A fitted model's guesses for materials that may not exist (not first-principles results).

- In(110) deposited on tetragonal PbTiO3(100): ML-r²SCAN+rVV10 with HSE06 band edges (remark: this method failed a lab check) electron Schottky barrier 0.47 eV
- Pm-3m PdCu3(100) on F-43m BAs(110): ML-r²SCAN+rVV10 with HSE06 band edges (remark: this method failed a lab check) electron Schottky barrier 1.39 eV
- Ag(111) deposited on ZnTe(111)A, fit 2: ML-r²SCAN+rVV10 with HSE06 band edges (remark: this method failed a lab check) electron Schottky barrier 1.28 eV
- P42/mnm MoO2(100) on R-3c Ga2O3(0001): ML-r²SCAN+rVV10 with HSE06 band edges (remark: this method failed a lab check) electron Schottky barrier 3.02 eV
- Ir(111) deposited on Bi2OS2(001): ML-r²SCAN+rVV10 with HSE06 band edges (remark: this method failed a lab check) electron Schottky barrier -0.25 eV
- TaS2(0001) deposited on Lu2WO6(001), fit 4: ML-r²SCAN+rVV10 with HSE06 band edges (remark: this method failed a lab check) electron Schottky barrier 2.68 eV
- Y2C3(100) deposited on Sr2NBr(10-14): ML-r²SCAN+rVV10 with HSE06 band edges (remark: this method failed a lab check) electron Schottky barrier 0.76 eV
- Im-3m Fe(100) on Pnma CaZrO3(010), fit 2: ML-r²SCAN+rVV10 with HSE06 band edges (remark: this method failed a lab check) electron Schottky barrier 1.92 eV
- Fm-3m Ir(100) on Pnma MgB4(001): ML-r²SCAN+rVV10 with HSE06 band edges (remark: this method failed a lab check) electron Schottky barrier 0.99 eV
- Cmcm ZrSi2(021) on P63mc CdS(0001)A: ML-r²SCAN+rVV10 with HSE06 band edges (remark: this method failed a lab check) electron Schottky barrier 0.30 eV
- ZrN(100) deposited on PtS2(0001): ML-r²SCAN+rVV10 with HSE06 band edges (remark: this method failed a lab check) electron Schottky barrier 0.57 eV
- Ir2Si(100) deposited on Sr3V2O8(01-15): ML-r²SCAN+rVV10 with HSE06 band edges (remark: this method failed a lab check) electron Schottky barrier 1.23 eV